Machine-learning estimates for possibly hypothetical materials (not calculations):

* amorphous Al2O3-La2O3 (molar ratio 94:6): ML-r2SCAN with HSE06's shift (remark: a learned potential made the glass; this method failed a lab check) predicted Tauc gap 6.22 eV
* amorphous HfO2-SiO2-GeO2 (molar ratio 50:27:23): ML-r2SCAN with HSE06's shift (remark: a learned potential made the glass; this method failed a lab check) predicted Tauc gap 5.61 eV
* amorphous SiO2–B2O3–Y2O3 (83 mol% SiO2, 9.4 mol% B2O3, 7.6 mol% Y2O3): ML-r2SCAN with HSE06's shift (remark: a learned potential made the glass; this method failed a lab check) predicted Tauc gap 6.81 eV
* amorphous ZrO2–Ta2O5–SiO2 (73.8 mol% ZrO2, 19 mol% Ta2O5, 7.1 mol% SiO2): ML-r2SCAN with HSE06's shift (remark: a learned potential made the glass; this method failed a lab check) predicted Tauc gap 4.90 eV